Predictions of a model fitted to DFT for possibly hypothetical materials:

Nb(110) on zircon-type ZrSiO4(101) by ML-r²SCAN+rVV10 (remark: this method failed a lab check) → interfacial cleavage energy 1.81 J/m²